Rough figures, taken from calculations and perturbed at random

| compound | space group | system | theory | result |
|---|---|---|---|---|
| dicopper oxide (Cu₂O) | Pn3̄m, #224 | N_O-N_O | approximate hybrid DFT (HSE06) | binding energy (positive if they attract) (N_O(-1) + N_O(0) → N_O–N_O(-1)) 0.15 eV |
| cubic boron arsenide | - | C_As-Hᵢ | approximate hybrid DFT (HSE06) | binding energy (positive if they attract) (C_As(-1) + H_i(+1) → C_As–H_i(0)) 2.15 eV |